Rough figures, taken from calculations and perturbed at random

## wurtzite GaN, Cd substituting for Ga complexed with a Ga vacancy (CdGa–VGa)
approximate HSE results
remark: Cd_Ga–v_Ga(+2) can rearrange into a lower defect; the host may rearrange around Cd_Ga–v_Ga(+2); Cd_Ga–v_Ga can rearrange into a lower defect
E_bind for Cd_Ga^+1 + V_Ga^+1 -> (Cd_Ga-V_Ga)^+2 (> 0 is attractive): 2.49 eV

## alpha-Al2O3 (R-3c, No. 167), N substituting for O complexed with an Al vacancy (NO–VAl)
approximate HSE results
remark: N_O–v_Al can rearrange into a lower defect; v_Al can rearrange into a lower defect
E_bind for N_O^0 + V_Al^-1 -> (N_O-V_Al)^-1 (> 0 is attractive): 2.6 eV

## monoclinic HfO2 (P2_1/c, No. 14), N substituting for O complexed with Sr substituting for Hf (NO–SrHf)
approximate HSE results
remark: N_O–Sr_Hf(0) has rearranged away from the named sites; the host may rearrange around N_O–Sr_Hf(0)
E_bind for N_O^+2 + Sr_Hf^-2 -> (N_O-Sr_Hf)^0 (> 0 is attractive): 1.94 eV

## 4H-SiC (P63mc), P on Si's site next to interstitial H
approximate HSE results
E_bind for neutral pair from neutral constituents (> 0 is attractive): 2.69 eV

## monoclinic Ga2O3, Be substituting for Ga complexed with a Ga self-interstitial (Be_Ga–Ga_i)
approximate HSE results
remark: Be_Ga–Ga_i(+2) has rearranged away from the named sites
E_bind for E_F at the CBM (> 0 is attractive): 1.27 eV